Surrogate-model predictions

ML-r²SCAN+rVV10 run on P6/mmm TaB2(10-12) on I-42d AgGaTe2(110) (remark: this method failed a lab check: work of separation) finished: work of separation = 2.05 J/m²
ML-r²SCAN+rVV10 run on Mg(10-11) on a CaMg2Sb2(10-11) substrate (remark: this method failed a lab check: work of separation) finished: work of separation = 0.66 J/m²
ML-r²SCAN+rVV10 run on ScPt3(100) on a Ni3N(0001) substrate finished: work of separation = 4.09 J/m²
ML-r²SCAN+rVV10 run on Li(110) on a Gd2BiO2(001) substrate finished: work of separation = 1.89 J/m²
ML-r²SCAN+rVV10 run on FeF2(001) on a PrOCl(001) substrate finished: work of separation = 0.6 J/m²
ML-r²SCAN+rVV10 run on YbIn(111) on a ThIr5(0001) substrate finished: work of separation = 4.29 J/m²
ML-r²SCAN+rVV10 run on Pnma Pt2Ge3(100) on F-43m SiC(110) (remark: this method failed a lab check: work of separation) finished: work of separation = 2.62 J/m²
ML-r²SCAN+rVV10 run on Fm-3m LaH2(110) on P63/mmc V2AlC(0001) finished: work of separation = 1.52 J/m²
ML-r²SCAN+rVV10 run on hexagonal Co(10-10) on a ZnSb(100) substrate (remark: this method failed a lab check: work of separation) finished: work of separation = 2.18 J/m²
ML-r²SCAN+rVV10 run on Cs2P3(001) on a BeF2(10-10) substrate finished: work of separation = 0.55 J/m²
ML-r²SCAN+rVV10 run on VTc(111) on a Si(111) substrate (remark: this method failed a lab check: work of separation) finished: work of separation = 4.63 J/m²
ML-r²SCAN+rVV10 run on I4/mmm NbGa3(001) on Pnma Cr3C2(100) finished: work of separation = 3.98 J/m²